Machine-learning estimates for materials that may not exist:

## Hf4WMoTe4 in Cmmm
ML-r2SCAN+rVV10 results
transport spin polarization: 1 %

## GdH2Si in Pnma
ML-r2SCAN results
transport spin polarization: 10 %

## GdPt3Ge2 in P6/mmm
ML-r2SCAN results
transport spin polarization: 0 %

## YbNiO3 in R-3c
ML-r2SCAN+U results
transport spin polarization: 100 %

## MnPtRuO6 in C2/c
ML-r2SCAN+U results
transport spin polarization: 100 %

## Ca2MnSi in Amm2
ML-r2SCAN results
transport spin polarization: 7 %

## ZrFe2Co2 in I4/mmm
ML-r2SCAN results
transport spin polarization: 50 %

## Pu2Ta3Pd6 in Fd-3m
ML-r2SCAN results
transport spin polarization: -29 %